Formula; Space group; System; Theory; Remark; Result
Lu6WS12; P-1; at 300 K; ML-r²SCAN; -; kL (no isotope scattering) 2.14 W m-1 K-1
TbBi2O4Br; P4/mmm, #123; substitutional fluorine on the oxygen site (F_O); ML-HSE; "further charges may be stable; 4f levels left out"; charge-state transition level (+/0) referenced to the VBM 2.31 eV
P21/c HfO2(10-1) on Ibam Ba2ZnAs2(010); -; -; ML-r2SCAN+rVV10 with HSE06 band edges; -; valence band step from Ba2ZnAs2 to HfO2 -3.58 eV
Mg2TeS4; Fdd2; Te migration by the interstitial mechanism, charge: 3, path: the easiest; ML-r2SCAN+rVV10 on a learned potential's paths; -; migration energy 0.44 eV
CaMnOSe; Pca21; -; ML-r2SCAN+U; -; orientation-averaged linear expansion coefficient α(300 K) 10.1 ppm/K
In0.625Al0.375As/GaAs0.625P0.375 on Ge(110); -; -; ML-HSE06 + spin-orbit coupling; this method failed a lab check; conduction band step from In0.625Al0.375As to GaAs0.625P0.375 0.25 eV
Sc6Au5In; Cmmm; -; ML-r²SCAN; -; Drude plasma energy ħΩ_p 3.93 eV
Cs2TcF7; C2/c, #15; -; ML-r²SCAN; -; electron effective mass 46 mₑ
RuW2; Fd-3m, #227; -; ML-r²SCAN; -; intrinsic resistivity at 300 K 20.6 micro-ohm cm
trisodium niobate; I-43m, #217; V_Na migration, ion charge: 1, path: the easiest; ML-r2SCAN on a learned potential's paths; -; migration energy 0.48 eV
Ga4Bi5Sb2; R3m, #160; -; ML-r2SCAN+rVV10; -; bulk modulus B 38.0 GPa
Ba2InNpS6; P21/c, #14; -; ML-r2SCAN+rVV10; -; orientation-averaged linear expansion coefficient α(300 K) 11.6 ppm/K
C18H28Cl4O8; P-1; -; ML-r2SCAN+rVV10; -; E_form -0.37 eV/atom
CsTiSb7; P212121; -; ML-r²SCAN; -; optical dielectric constant 14.9
C2/c NdB3O6(10-1) on Fd-3m Bi2Ir2O7(111); -; -; ML-r2SCAN+rVV10; this method failed a lab check; ideal work of separation (W_sep) 1.08 J/m^2
SnTi2O6; C2/c, #15; -; ML-r2SCAN+rVV10; -; elastic shear modulus 75 GPa
C5H11NO2S; C2/c, #15; neutral oxygen monovacancy (V_O), O-rich; ML-r²SCAN; -; formation energy E_f 2.94 eV
Ti5Ge4; P21/c; -; ML-r²SCAN; -; elastic shear modulus 84 GPa
Ni2CuGa; P4/mmm, #123; -; ML-r²SCAN; -; estimated band-gap energy 0.00 eV
HgZn2S3; Fdd2, #43; substitutional aluminum on the zinc site (Al_Zn); ML-r2SCAN with HSE06 band edges; further charges may be stable; charge-state transition level (+/0) referenced to the VBM 2.08 eV
glassy GeO2-TeO2-B2O3 (molar ratio 56.8:29.5:13.6); -; -; ML-r²SCAN; a learned potential made the glass; static k value 8.5
glassy Zn59Te25Se16; -; -; ML-r2SCAN+rVV10; a learned potential made the glass; Young modulus 45.4 GPa
Na4Cd4Se3S8; R-3m, #166; -; ML-r²SCAN; -; bulk modulus B 41.6 GPa
Li deposited on β-Ga2O3(001); -; -; ML-r²SCAN; -; specific interface energy γi -5.75 J/m^2